Formula, Symmetry, Case, Theory, Remark, Result
RbLiGe, C2/m, (010) facet, ML-r2SCAN, -, adsorption energy of S by r2SCAN -2.06 eV
GaN–Ti0.6Sc0.4O1.8 interface, -, -, ML-r²SCAN with hybrid band edges, a learned potential made the glass; this method failed a lab check, electron barrier 0.90 eV
fcc elemental chromium, -, isolated Sn impurity, ML-r2SCAN, -, heat of solution from its element 0.98 eV
Ga, I41/amd, dilute Ir solute, ML-r2SCAN, -, heat of solution from its element -0.72 eV
"glassy silicon boron oxynitride (B/(Si+B) = 0.22, N/(N+O) = 0.45)", -, -, ML-r²SCAN+rVV10, a learned potential made the glass, formation energy -1.94 eV/atom
ScTi5Zn6, Immm, "neutral Ti vacancy, Ti-rich", ML-r2SCAN, -, formation energy 1.70 eV
glassy Si0.57Zr0.24B0.19O1.91, -, -, ML-r2SCAN, a learned potential made the glass, static dielectric constant 6.18
Ga4Pd2RuSe10, C2/c, F on Se's site, ML-r²SCAN with HSE06 band edges, further charges may be stable, transition level above valence band (+1/0) 0.82 eV
amorphous SiO2/HfO2 with an oxide layer of 75% Ga and 25% Eu, -, -, ML-r2SCAN, a learned potential made the glass; this method failed a lab check; the HfO2 is largely crystalline, threshold shift -0.046 V
pentacalcium fluoride triphosphate (Ca5(PO4)3F), P-1, -, ML-r2SCAN, -, electronic permittivity 2.76
SrNd2Si2Se8, C2/c, -, ML-r²SCAN+rVV10, -, static dielectric constant 14.6
LiMnFeCoO4, P3m1, -, ML-r²SCAN+U, -, predicted band gap 1.52 eV
glassy S0.53Ge0.42Si0.05, -, -, ML-r²SCAN+rVV10, a learned potential made the glass, formation energy -0.23 eV/atom
1L-BiOCl supported on ZrSiTe, -, -, ML-r²SCAN+rVV10 with HSE06 band edges, this method failed a lab check, electron barrier 0.21 eV
C23H22O5, P1, -, ML-r²SCAN+rVV10, -, mean electron effective mass 10.4 m_e
Ca2Mg5Mn2I18, R32, -, ML-r²SCAN+U+rVV10, -, hole mass 2.62 m_e
Be3Si8GeSb6As4, P2_1, -, ML-r2SCAN, -, shear modulus 51 GPa
FrBaPS4, Pnma, -, ML-r²SCAN+rVV10, -, predicted band gap 2.65 eV
MnCoO3, R-3, "(01-12) surface, from the bulk band edges", ML-HSE06, -, ionization energy 6.52 eV
"glassy hafnium boron oxynitride (B/(Hf+B) = 0.24, N/(N+O) = 0.06)", -, -, ML-r²SCAN with HSE06's shift, a learned potential made the glass; this method failed a lab check, predicted Tauc gap 4.86 eV
Ti4P3/Ge (111) stack, -, -, ML-r²SCAN with HSE06 band edges, this method failed a lab check, electron barrier 0.54 eV
Ag3ZnO2, P31m, -, ML-r2SCAN, -, bulk modulus 109 GPa
TcMgSi, P3m1, (01-13) surface, ML-RPBE, -, adsorption energy of H by RPBE -0.55 eV
KCo5Sb3, Cmcm, -, ML-r2SCAN, -, phonon-limited resistivity at 300 K 79 μΩ cm